Estimates, from a fitted model

ML-estimated elastic constant C12 [GPa]:
Cs$_3$Nd$_3$GaAgS$_8$, 22.7
rhombohedral Gd$_{0.31}$Y$_{0.69}$Ni$_3$ (space group No. 166), 96
Nb$_{0.25}$Mo$_{0.75}$, 150
SeF$_6$, 3.35
ZnS0.95Se0.05, 62
NaH$_2$AsO$_4$, 23.6
AlZnSnP$_3$, 51
V$_{0.2655}$Nb$_{0.6195}$Te$_2$, 23.5
BiAg, 54
Pt3Si, 200
KNaEuH$_5$, 8.8
NdNb3W15, 181
CuCl$_{1.6}$Br$_{0.4}$, 15.6
Li3Mg2Cl7, 21.4
Bi$_5$Sn$_3$, 34.3
MoB1.87As0.1, 150